Within ML-r2SCAN meta-GGA, Na2ZnSn (#63) is found to have an enthalpy of formation of -0.21 eV per atom.
monolayer MoSi2N4 on WSi2(110) was studied in ML-r2SCAN+rVV10 with HSE06 band edges (remark: this method failed a lab check), where its n-type SBH equals 0.38 eV.